Estimates from a network trained on simulations (not calculations).

With ML-r²SCAN shifted to the HSE06 gap, we obtain for Mg2Cs3TiS8 (space group R-3m) a static refractive index n(0) of 2.27.
Calculations on AgCaVO4 (space group Pnma, #62) with ML-r²SCAN shifted to the HSE06 gap yield a static refractive index n(0) of 2.05.
Calculations on CsLiBaBr4 (space group P21, #4) with ML-r²SCAN+rVV10 shifted to the HSE06 gap yield a static refractive index n(0) of 1.74.
With ML-r²SCAN shifted to the HSE06 gap, we obtain for MnPtHfO6 (space group P-31c, #163) a static refractive index n(0) of 2.59.
Calculations on Tb5Ti3Mo2O17F5 (space group P1, #1) with ML-r²SCAN shifted to the HSE06 gap yield a static refractive index n(0) of 2.06.
Calculations on FrBaNbS4 (space group P21/m, #11) with ML-r²SCAN+rVV10 shifted to the HSE06 gap yield a static refractive index n(0) of 2.20.
With ML-r²SCAN+rVV10 shifted to the HSE06 gap, we obtain for LaYH2I4 (space group P-6m2) a static refractive index n(0) of 2.24.
With ML-r²SCAN+rVV10 shifted to the HSE06 gap, we obtain for Cs2KInBi2 (space group Ibam, #72) a static refractive index n(0) of 3.00.
With ML-r²SCAN+rVV10 shifted to the HSE06 gap, we obtain for Ge5H3N3O2 (space group P21/c) a static refractive index n(0) of 2.09.
Calculations on Ca3In5AgBi6Se20 (space group P-42m, #111) with ML-r²SCAN+rVV10 shifted to the HSE06 gap yield a static refractive index n(0) of 3.01.
Calculations on Cs2Li2TaAgF12 (space group R-3m) with ML-r²SCAN shifted to the HSE06 gap yield a static refractive index n(0) of 1.572.
Calculations on Pd2VO6 (space group P-1, #2) with ML-r²SCAN+rVV10 shifted to the HSE06 gap yield a static refractive index n(0) of 2.99.
Calculations on SrZnSbAuO6 (space group C2/m, #12) with ML-r²SCAN+rVV10 shifted to the HSE06 gap yield a static refractive index n(0) of 2.03.
With ML-r²SCAN shifted to the HSE06 gap, we obtain for KZn(N3)4 (space group C2/c) a static refractive index n(0) of 1.76.
Calculations on Sn(BrO3)4 (space group I4/mmm, #139) with ML-r²SCAN+rVV10 shifted to the HSE06 gap yield a static refractive index n(0) of 1.90.
With ML-r²SCAN+rVV10 shifted to the HSE06 gap, we obtain for NaYSn2Cl8 (space group P2/m, #10) a static refractive index n(0) of 1.93.